Estimated by a model fitted to DFT

formula	space group	case	method	result
wurtzite GaN	-	nearest-neighbour pair of an extra H atom between lattice sites and substitutional Re on the Ga site	ML-estimated HSE06	binding energy (positive if they attract) (Re_Ga(+2) + H_i(+1) → Re_Ga–H_i(+3)) -0.77 eV
α-Al2O3	-	Mn_Al-Y_Al complex	ML-estimated HSE06	complex binding energy, Mn_Al(0) + Y_Al(0) → Mn_Al–Y_Al(0) 0.26 eV
hafnon, HfSiO4	-	Zn substituting for Hf in the first coordination shell of the Ti_Hf substitutional defect	ML-HSE06	binding energy when E_F lies at the valence band's top 0.02 eV
3C-SiC	F-43m	single Ge atom replacing Si paired with the Fe interstitial at nearest-neighbour distance	surrogate HSE06	stabilization energy of the pair in Ge_Si(0) + Fe_i(+1) → Ge_Si–Fe_i(+1) -0.04 eV
h-BN	-	nearest-neighbor pair of a Na_B substitution and N substituting for B	ML-HSE06	binding energy with the Fermi level at the conduction band's bottom 0.98 eV
rutile SnO2	-	Al occupying one Sn site and Zr on the Sn sublattice on neighbouring sites	ML-predicted HSE06	neutral complex dissociation energy 0.21 eV
o-HfO2	Pca21	Na_i-Ni_i pair	estimated HSE06	complex binding energy, Na_i(+1) + Ni_i(+1) → Na_i–Ni_i(+2) -0.11 eV
bulk 2H-MoS2	-	K_i defect and Re occupying one Mo site on neighbouring sites	ML-HSE06	binding energy associated with Re_Mo(0) + K_i(+1) → Re_Mo–K_i(+1) -0.06 eV
wurtzite AlN	P63mc	complex of N at an interstitial site and an interstitial Li atom at nearest-neighbour separation	ML-predicted HSE06	binding energy associated with Li_i(+1) + N_i(-3) → Li_i–N_i(-2) 2.64 eV
α-quartz SiO2	P3221	N on O's site next to interstitial Cu	ML-estimated HSE06	binding energy (positive if they attract) (N_O(0) + Cu_i(+1) → N_O–Cu_i(+1)) 1.33 eV
Si (silicon)	-	vanadium interstitial defect paired with a substitutional phosphorus impurity	ML-estimated hybrid DFT (HSE06)	E_b for P_Si⁺ + vanadium_i⁺ → (P_Si-vanadium_i)²⁺ (positive = bound) -0.3 eV
tetragonal SrTiO3	-	Zr_Ti-Cu_i complex	estimated HSE06	association energy for Zr_Ti(0) + Cu_i(+1) → Zr_Ti–Cu_i(+1) -0.1 eV
bixbyite In2O3	Ia-3	Cl substituting for O paired with a Cu_In substitution	estimated HSE06	pair binding energy at total charge 0 1.24 eV
ZrSiO4	I41/amd	Al on Zr's site next to B on Zr's site	ML-HSE06	energy released by the reaction Al_Zr(-1) + B_Zr(-2) → Al_Zr–B_Zr(-3) -0.3 eV
wurtzite BeO	P63mc	Ni interstitial beside interstitial N	ML-estimated HSE06	binding energy (positive if they attract) (N_i(-3) + Ni_i(-2) → N_i–Ni_i(-5)) -0.49 eV
zinc-blende SiGe	-	extra, interstitial Mn atom beside Pt on the Ge site, an ordered alloy	ML-predicted HSE06	stabilization energy of the pair in Pt_Ge(-1) + Mn_i(0) → Pt_Ge–Mn_i(-1) 1.26 eV
β-Ga2O3	C2/m	Cd on the Ga sublattice as a nearest neighbour of Si occupying one Ga site	ML-estimated HSE06	charge-conserving binding energy for Cd_Ga(0) + Si_Ga(+1) → Cd_Ga–Si_Ga(+1) 0.29 eV
crystalline InGaZnO4, with Ga and Zn ordered in rows	-	nearest-neighbor pair of P substituting for Zn and O replacing a Zn atom	ML-predicted HSE06	neutral-state association energy 2.24 eV
C	Fd-3m	nearest-neighbour pair of an interstitial Mn atom and a single S atom replacing C	surrogate HSE06	binding energy (attraction positive) for S_C(+2) + Mn_i(+2) → S_C–Mn_i(+4) -3.36 eV
hexagonal La2O3	-	Si on La's site next to interstitial Fe	estimated HSE06	energy released by the reaction Si_La(+1) + Fe_i(+4) → Si_La–Fe_i(+5) 0.61 eV
HfZrO4	Pc	substitutional Ca on the Zr sublattice paired with Y substituting for Hf, an ordered alloy	ML-HSE06	stabilization energy of the pair in Ca_Zr(0) + Y_Hf(-1) → Ca_Zr–Y_Hf(-1) 0.28 eV
cuprite Cu2O	-	Ga on O's site next to interstitial N	estimated HSE06	binding energy for E_F pinned at the conduction band's bottom -0.38 eV
zinc-blende ZnTe	-	C_Te-Cl_Te complex	ML-predicted HSE06	binding energy with pair and constituents neutral 2.29 eV
zinc-blende InP	-	Be_In-Cl_P complex	estimated HSE06	binding energy with pair and constituents neutral 1.9 eV
germanium	-	Te atom occupying a Ge site beside a Bi atom occupying a Ge site	surrogate HSE06	binding energy for all-neutral constituents 0.33 eV
bulk 2H-WS2	-	Co_i-Na_i complex	ML-HSE06	energy released by the reaction Co_i(0) + Na_i(+1) → Co_i–Na_i(+1) -0.02 eV
zinc-blende ZnSe	F-43m	nearest-neighbour pair of a single Se interstitial and one Na atom in an interstitial position	surrogate HSE06	association energy for Na_i(+1) + Se_i(0) → Na_i–Se_i(+1) 0.25 eV
rutile GeO2	-	complex of the As-on-Ge substitution and the B_Ge substitutional defect at nearest-neighbour separation	surrogate HSE06	binding energy (Fermi level at the valence band's top) 0.14 eV
zinc-blende GaP	F-43m	S_P-Li_i pair	surrogate HSE06	binding energy of the neutral pair -0.09 eV
cubic Sc2O3	-	manganese on the scandium site paired with niobium at a scandium site	ML-HSE06	binding energy for Mn_Sc(-1) + Nb_Sc(+2) → Mn_Sc–Nb_Sc(+1) 0.82 eV
β-Si3N4	P63/m	C on the Si sublattice next to Zr at a site normally held by Si	ML-estimated HSE06	binding energy of the complex formed via C_Si(-2) + Zr_Si(-2) → C_Si–Zr_Si(-4) 1.23 eV
bixbyite Y2O3	-	complex of Ga in place of one Y atom and Hf on the Y site	ML-predicted HSE06	binding energy (positive if they attract) (Ga_Y(+1) + Hf_Y(+1) → Ga_Y–Hf_Y(+2)) 0 eV